Ag3AuSe2 (R-3m, No. 166); ML-r2SCAN; E_ZPE: 18 meV/atom
Na2V2As2O (I4/mmm, No. 139); ML-r2SCAN; E_ZPE: 39 meV/atom
YZn2 (C2/m); ML-r2SCAN; E_ZPE: 24 meV/atom
Rb2PdO2 (Immm, No. 71); ML-r2SCAN+rVV10; E_ZPE: 41 meV/atom